Estimated by a model fitted to DFT

At the estimated r²SCAN+rVV10 level, I-42d AgInS2(101) on R-3m TlErS2(0001) shows a work of separation of 0.26 J m⁻².

At the estimated r²SCAN+rVV10 level, Pm-3m YMg(110) on F-43m GaSb(110) (remark: this method failed a lab check: work of separation) shows a work of separation of 1.83 J m⁻².